# Surrogate-model predictions

With ML-DFT-r2SCAN, we obtain for Zr₆Si₄C₃H₂ (P3m1, trigonal) an enthalpy of formation of -0.75 eV per atom.
Calculations on Sr₂Al₇Ge (P4/mmm, tetragonal) with ML-r²SCAN+rVV10 yield an enthalpy of formation of -0.24 eV per atom.
Calculations on ZrIrIn₂ (Pmmn, orthorhombic) with ML-DFT-r2SCAN yield an enthalpy of formation of -0.55 eV per atom.
With ML-r²SCAN+U, we obtain for NiHfTiO₅ (Pnma, orthorhombic) an enthalpy of formation of -2.96 eV per atom.